Estimated by a model fitted to DFT

| Formula | Symmetry | Case | Method | Migration barrier [eV] |
|---|---|---|---|---|
| monoclinic zirconia | P2<sub>1</sub>/c | N<sub>i</sub> migration, net charge +5 | surrogate r2SCAN | 1.51 |
| SiC | P63mc | Sn migration by the vacancy mechanism, 4H, on C's site, paired with a vacancy of C, charge -2 | ML-predicted HSE06 | 4.46 |